Approximate values from a learned model for possibly hypothetical materials.

Formula, Space group, System, Method, Remark, Result
Hf5TiIn4, "Ibam, orthorhombic", -, ML-r²SCAN, -, energy of the lowest plasmon mode 15 eV
TaON(100) grown on RuSi(110), -, -, ML-r²SCAN+rVV10, -, interfacial dipole shift -0.1 eV
Ni6CuGe2, "P4_2/mnm, tetragonal", -, ML-r²SCAN, -, "ε″ (interband, 0.5 eV) 84"
Pr2SnSi2S8, "Cc, monoclinic", -, ML-r²SCAN+rVV10 and r²SCAN, -, highest polar LO phonon frequency 602 cm⁻¹
Zn5Te4Se, "P3m1, trigonal", -, ML-r²SCAN+rVV10, -, maximum phonon gap width Δω_max 1 cm⁻¹
Hg8H12F2N6O4, C2/c, -, ML-r²SCAN + spin-orbit coupling, -, conduction-electron spin splitting 0 meV
LaYMg2, "P4/mmm, tetragonal", -, ML-r²SCAN, -, Re(ε) at 633 nm -6
NaSbP2S6, "P2_1, monoclinic", "S_{i}, at the allowed chemical potentials that minimize its formation energy", ML-r²SCAN+rVV10 with HSE06 band edges, further charges may be stable, "E_f(q = -1, EF = E_VBM) 3.2 eV"
Ca4BiSbIrBr11, P1, -, ML-r²SCAN+rVV10, -, vibrational free energy at 200 K -16 meV per atom
ScTiAuIr, "F-43m, cubic", -, ML-r²SCAN, -, saturation magnetization 0.05 T
Li3ScIn6Si6O24, "P-3m1, trigonal", -, ML-r²SCAN+rVV10, -, mean atomic volume 12 Å³ per atom
La2Ag, "Pnma, orthorhombic", -, ML-r²SCAN+rVV10, -, vibrational free energy at 600 K -273 meV per atom
Ge3N3O, P21/m, -, ML-r²SCAN+rVV10, -, universal anisotropy factor AU 1.9
NaNi8Pt22WTe32, "Cm, monoclinic", -, ML-r²SCAN+rVV10, -, saturation magnetization 0.01 T
Ni2PtSi, "Pmc2_1, orthorhombic", -, ML-r²SCAN, -, ZPVE 38 meV per atom
Na5PaS5, "C2/m, monoclinic", Vac_{S}^×, ML-r²SCAN, -, total magnetic moment change ΔM upon vacancy formation 0.02 μ_B
Y4IrBa3, "P4/mmm, tetragonal", -, ML-r²SCAN, -, "ε″ (interband, 1.25 eV) 22"
MnV6Ga2Te4O23, "P-4m2, tetragonal", -, ML-r²SCAN+U, -, saturation magnetization 0.11 T
SrHfO3, Pnma, "Y on Hf's site, in the growth that favours it most", ML-r²SCAN with HSE06 band edges, further charges may be stable, "E_f(q = 0, EF = E_VBM) 1.9 eV"
In3PTe2Se, "P2_1, monoclinic", -, ML-r²SCAN, -, energy-harvesting figure of merit FOM_max 0.3 GPa
Sc2MnSi2, "P4/mbm, tetragonal", -, ML-r²SCAN, "probably metallic, and in good metals electrons carry most of the heat", minimum lattice contribution to the thermal conductivity 1.4 W m⁻¹ K⁻¹
Pt6Al8Ge, "R-3, rhombohedral", -, ML-r²SCAN, -, absorptive part ε2 of the complex permittivity for 633 nm light 15
SrCa5Ga4Si2, "Cmmm, orthorhombic", -, ML-r²SCAN, -, density 3.3 g/cm3
Sc4AlRh5, P4/mmm, -, ML-r²SCAN, -, "ε″ (interband, 1.5 eV) 20"